Learned estimates of DFT results for known or invented materials (not calculations).

F₆Ga₃V in R3̄m by ML-GW (G0W0@r²SCAN) => estimated Eg^dir 2.7 eV
F₆FrO in R3̄m by ML-HSE => estimated Eg^dir 2.5 eV